Estimates from a network trained on simulations for possibly hypothetical materials.

ML-HSE predicts that cobalt aluminate(201) surface (No. 62) (from the bulk band edges) has an ionization potential (IP) of 7.06 eV.
ML-r2SCAN+rVV10 gives Al(111) on CaMoO4(001) (scheelite structure) (remark: this method failed a lab check) a reversible work per unit area to separate the interface into two free surfaces of 0.78 J m⁻².
ML-r²SCAN gives Pd2AuIn(101) surface (No. 139) a workfunction of 4.53 eV.
ML-r²SCAN predicts that the (021) surface of V12Zn3Si (Pmmm) has a surface energy γ of 2.42 J m⁻².
ML-r²SCAN predicts that Al2Co14AgTe2Au(001) surface (No. 8) has a workfunction of 4.26 eV.
ML-r²SCAN predicts that Y5Ga2Sb (No. 140) has a ħω_p of 1.83 eV.
an ML model of a dielectric-dependent hybrid + spin-orbit coupling predicts that the β-(AlxGa1−x)2O3 (x = 0.75)/β-Al1.25In0.5Ga0.25O3 heterojunction grown on β-AlIn0.25Ga0.75O3(001) (remark: this method failed a lab check) has a conduction band offset (β-Al1.25In0.5Ga0.25O3 relative to β-Al1.5Ga0.5O3) of -0.85 eV.
ML-r2SCAN+rVV10 predicts that the iron (110)/Si-terminated pentatungsten trisilicide (110) interface (remark: this method failed a lab check) has a reversible work per unit area to separate the interface into two free surfaces of 3.99 J m⁻².
ML-r2SCAN+rVV10 gives a rhombohedral chromium(III) chloride (0001)/trigonal AgScSe2 (0001) junction, fit 2 (remark: this method failed a lab check) a work per unit area to separate the interface into two free surfaces of 0.41 J m⁻².
ML-r²SCAN predicts that amorphous Ti71C29 oxide (remark: a learned potential made the glass) has a static dielectric constant ε0 of 20.5.
ML-r2SCAN, quasi-harmonic to first order gives Mo2GaC (No. 194) an average linear CTE at 300 K (r2SCAN) of 7.9 10⁻⁶/K.
ML-r2SCAN+rVV10 predicts that two-layer MnI2 (remark: this method failed a lab check) has an energy per unit area required to separate the layers of 0.198 J m⁻².
ML-HSE gives KBi2VO6 (No. 9) a predicted bandgap of 3.99 eV.
ML-HSE predicts that C10H8Sb2Br2O2 (Cc) has a predicted bandgap of 3.57 eV.
an ML model of a dielectric-dependent hybrid + spin-orbit coupling predicts that PbZr0.25Ge0.75O3/PbHfO3 on Sr0.5Pb0.5TiO3(001) (remark: this method failed a lab check) has a valence band offset (PbZr0.25Ge0.75O3 relative to PbHfO3) of -0.12 eV.
ML-r²SCAN predicts that amorphous cobalt-hafnium-boron (75 at.% Co, 5 at.% Hf and 20 at.% B) (remark: a learned potential made the glass) has a per-atom formation energy of -0.02 eV per atom.
ML-r2SCAN, quasi-harmonic to first order predicts that Y4TlSe2 (No. 63) has an average linear CTE at 300 K (r2SCAN) of 11.8 10⁻⁶/K.
ML-r2SCAN+rVV10 predicts that C2H2AgClN2Se2 (No. 19) has an electron effective mass m* of 3.4 m0.
ML-r2SCAN+rVV10 predicts that BaTaF7 (P21/m) has an electron effective mass m* of 17.7 m0.
ML-r²SCAN gives the interface between crystalline W3Ir and a-SiO2 (remark: a learned potential made the glass) an unrelaxed interfacial separation energy per unit area of 1.72 J m⁻².
an ML model of the study of a defect (r2SCAN+rVV10, against HSE06's band edges) gives an interstitial hydrogen atom (H_{i}) in Ba3SiSe5 (No. 62) (remark: further charges may be stable) a mid-gap defect formation energy in the most favourable chemical-potential limit of 1.58 eV.
ML-r²SCAN gives CaRhZnAs2 (No. 119) a bulk elastic modulus of 85 GPa.
ML-r²SCAN gives amorphous tungsten-cobalt-boron (59 at.% W, 9 at.% Co and 32 at.% B) (remark: a learned potential made the glass; the modulus is about 15% above a fully relaxed glass's) a Young's modulus of 283 GPa.
ML-r2SCAN+D3 gives amorphous arsenic-antimony-tellurium-selenium (38 at.% As, 17 at.% Sb, 38 at.% Te and 7 at.% Se) (remark: a learned potential made the glass) a ΔE_form of 0.06 eV per atom.